* interface between largely disordered HfV and a-ZrO2, interfacial oxygen 4.5 nm⁻²: ML-r²SCAN (remark: a learned potential made the glass) rigid work of separation 4.1 J/m^2
* Ag2InBS4 (I-4), S on In's site: ML-HSE06 (remark: further charges may be stable) trap level Et − Ev (+1/0) 0.3 eV
* F-43m AlSb(110)/R-3 SbI3(0001): ML-r²SCAN+rVV10 with HSE06 band edges Ev(film) - Ev(substrate) 1.3 eV
* KBa4Sb3O (I4/mcm), (312) surface, from the bulk band edges: ML-r²SCAN+rVV10 ionization energy 2.8 eV
* trigonal InNbPaO6 (P-31c): ML-r²SCAN+U effective mass of electrons 4 m0
* tetragonal RaLaCuO5Bi (P4bm): ML-r²SCAN+U enthalpy of formation -2.3 eV per atom
* K(110) on V2C(110) (ζ-Fe2N structure): ML-r²SCAN+rVV10 (remark: this method failed a lab check) reversible work per unit area to separate the interface into two free surfaces 1.1 J/m^2
* orthorhombic V3Si2Sn4Ir3O20 (Cmce), substitutional aluminum on the iridium site: ML-DD-RSH-CAM (remark: further charges may be stable) trap level Et − Ev (+1/0) 0.8 eV
* In0.625Ga0.375As0.4375P0.5625/In0.625Al0.375As0.25P0.75 interface, coherently strained to (110)-oriented InP0.9375Sb0.0625: ML-HSE06 with spin–orbit coupling (remark: this method failed a lab check) Ev(first layer) - Ev(second layer) 0.2 eV
* a-Hf0.87Y0.13OxNy (N/(N+O) = 0.22): ML-r²SCAN+rVV10 (remark: a learned potential made the glass) ρ 9.2 g cm⁻³
* orthorhombic La6Ge3Pd2S4 (011) (Amm2): ML-RPBE H adsorption energy (RPBE) -0.3 eV
* Co78Ta21W1 metallic glass: ML-r²SCAN (remark: a learned potential made the glass) energy of formation ΔEf 0.1 eV per atom
* a-NbYO4/GaN interface: ML-r²SCAN with hybrid band edges (remark: a learned potential made the glass; this method failed a lab check) electron tunneling barrier 1.1 eV
* Cd(0001) on LiF(001) (rock salt structure): ML-r²SCAN+rVV10 with HSE06 band edges electron injection barrier 5.9 eV
* tetragonal Cu3K2Cs3Si4Ge4 (I-42d): ML-r²SCAN+rVV10 average lattice thermal conductivity κL at room temperature without isotope scattering (Boltzmann transport equation, r2SCAN) 0.4 W/m-K
* tetragonal MnMgSe2 (102) (I-42d): ML-r²SCAN+rVV10 ionization energy 6.0 eV